Properties predicted by machine learning for materials that may not exist (not first-principles results):

ML-r2SCAN run on tetragonal Rh2HfMn (I4/mmm) finished: plasma frequency = 3.62 eV